crystal & space group & case & method & remark & result \\
\hline
Y12Zn4Sn4W3 & P-1 & - & ML-r2SCAN meta-GGA & - & electron-phonon resistivity at 300 K 188 uOhm cm \\
P-3m1 Ni2In3(0001) on Fm-3m BaF2(110), fit 3 & - & - & ML-r2SCAN+rVV10 with HSE06 band edges & this method failed a lab check & Φ$_{Bn}$ 2.9 eV \\
Rb$_2$Cr$_2$UO$_9$(BrO$_3$)$_2$ & #2 & - & ML-r2SCAN meta-GGA & - & predicted energy band gap 2.3 eV \\
K$_2$InGaO$_4$ & #82 & - & ML-r2SCAN meta-GGA & - & electronic contribution to the dielectric constant from r2SCAN 3.1 \\
AlTeH$_{24}$C$_{17}$N$_7$ & #2 & - & ML-r2SCAN+rVV10 & - & electron effective mass m* 6 m_0 \\
ReRuOsIr & P21/m & - & ML-r2SCAN meta-GGA & - & Drude plasma energy ħΩ_p 6.2 eV \\
ZrPN3 & C2/c & - & ML-r2SCAN meta-GGA & without LO-TO splitting & top zone-centre optical mode 1102 cm^-1 \\
BaBi$_2$SnS$_6$ & #15 & (1 0 0) surface, from the bulk band edges & ML-HSE06 hybrid DFT & - & IP 5.9 eV \\
As$_{21}$S$_{42}$Sb$_9$Se$_{28}$ glass & - & - & ML-r2SCAN meta-GGA & a learned potential made the glass & zero-frequency dielectric constant 11 \\
CaMn$_2$N$_3$ & #62 & (1 0 2) surface & ML-r2SCAN meta-GGA & - & work function φ 3.4 eV \\
Sb & R-3m & dilute Mg solute & ML-r2SCAN+rVV10 & - & dissolution energy from the elemental solute 0.0 eV \\
Y3ONS2 & C2/m & Mg on Y's site & ML-r2SCAN with HSE06 band edges & further charges may be stable & (−1/0) defect level above the top of the valence band 0.8 eV \\
Tb$_8$Sn$_3$Ru$_8$Pb & #71 & - & ML-r2SCAN meta-GGA & 4f levels left out & predicted energy band gap 0.0 eV \\
FeBiO$_3$ & #1 & (1 $\bar{1}$ 0) surface & ML-r2SCAN+U & - & IP 5.4 eV \\
ScY$_3$ & #221 & neutral point defect V$_\text{Y}$, μ_Y at the Y-rich limit & ML-r2SCAN meta-GGA & - & E$_f$ 1.8 eV \\
Sc$_2$S$_3$ (scandium sesquisulfide) & #70 & point defect F$_\text{S}$ & ML-HSE06 hybrid DFT & further charges may be stable & (0/+1) defect level above the top of the valence band 2.0 eV \\
Ga$_2$Co$_4$Tc$_{12}$Pt$_3$ & #119 & (0 0 1) surface & ML-r2SCAN meta-GGA & - & work function φ 4.7 eV \\
ScSe$_4$ & #15 & (1 1 $\bar{1}$) surface & ML-r2SCAN+rVV10 & - & surface formation energy 0.2 J m-2 \\
a-Sc$_{0.9}$Al$_{0.1}$O$_{0.91}$N$_{0.39}$/GaN & - & - & ML-r2SCAN with hybrid band edges & a learned potential made the glass; this method failed a lab check & conduction band offset (barrier for electrons) 1.2 eV \\
C$_{12}$H$_{24}$Pb$_2$CoN$_6$O$_{24}$ & #2 & - & ML-r2SCAN+U+rVV10 & - & electron effective mass m* 9 m_0 \\
GeAs$_4$Te$_7$ & #65 & - & ML-r2SCAN+D4 & - & rigidity modulus 22 GPa \\
Ba$_3$LaZr$_2$Ti$_2$N$_8$ & #38 & - & ML-r2SCAN meta-GGA & - & E$_f$ -1.6 eV/atom \\
K$_2$PbZn$_2$S$_4$ & #12 & - & ML-HSE06+D3 & - & predicted energy band gap 2.4 eV \\
monolayer WSi2N4 on Cu(111) & - & - & ML-r2SCAN+rVV10 & - & unrelaxed work of adhesion 0.4 J m-2 \\
Ag$_2$V$_8$O$_{21}$ & #5 & - & ML-r2SCAN meta-GGA & - & electron effective mass m* 3 m_0 \\
Cmcm Pd$_3$Te$_2$(010) grown on Cmcm SnSe(010) & - & - & ML-r2SCAN+rVV10 & this method failed a lab check & work of separation W$_{sep}$ 0.9 J m-2 \\
AgMg$_2$AlTe$_4$ & #121 & point defect Si$_\text{Al}$ & an ML model of the study of a defect (r2SCAN+rVV10, against HSE06's band edges) & further charges may be stable & defect formation energy (DFE) with E$_F$ at the center of the band gap, under defect-favoring growth conditions 0.9 eV \\
Ba$_4$Mg$_3$Au & #123 & - & ML-r2SCAN meta-GGA & - & E$_f$ -0.2 eV/atom \\
Sr$_2$La$_2$O$_5$ & #98 & - & ML-r2SCAN+U & without LO-TO splitting & top zone-centre optical mode 504 cm^-1 \\
R$\bar{3}$m Bi$_2$Te$_2$S(0001) grown on Im$\bar{3}$m W(111) & - & - & ML-r2SCAN+rVV10 & this method failed a lab check & work of separation W$_{sep}$ 2.0 J m-2 \\
a-SiO$_2$/a-HfO$_2$ heterostructure with a ternary oxide interlayer of 50 cation% Sc and 50 cation% Yb at a cation sheet density of 3.6×10¹⁴ cm⁻² & - & - & ML-r2SCAN meta-GGA & a learned potential made the glass; this method failed a lab check; the HfO2 is largely crystalline & V$_{th}$ shift -0.18 V \\
InZrNiCo$_3$ & #65 & (1 1 0) surface & ML-r2SCAN meta-GGA & - & surface formation energy 1.9 J m-2 \\